Estimates, from a fitted model

Each compound, then its ML-estimated low-frequency dielectric constant
Nd2ScTaO7: 26.2
Eu0.9Ba0.1O: 26.5
ZnCoF4: 7.0
BeAlSO4(OH): 5.9
Gd2MnMgO6: 19.2
Sr5Nb2As2O15 (P-3m1, trigonal): 17.1
CuNaO4V: 9.9
ZrBr4: 6.0
chalcopyrite MgSnSb2: 13.8
MgGeP2: 10.8
Li1.39Ag0.61WO4: 15.0
KYb3Br10: 7.2
Mg0.98Ni0.02Cr2O4: 8.9
Na2H4N4O9: 5.00
Bi2S2.82O0.18: 92
Rb2Ca3(B4O7)4: 6.0
Li6DyB3O9: 8.5
Ti0.1Sn0.9PbO3: 82
Lu2AlFeO6: 20.4
Li2Si4SnH4O13: 6.1
Ba5Nb2.6Ta1.4O15: 33.3
BaCS3: 9.4
Cs0.9Rb0.1NdNb2O7: 62
Ba2MgZr2O7: 27.0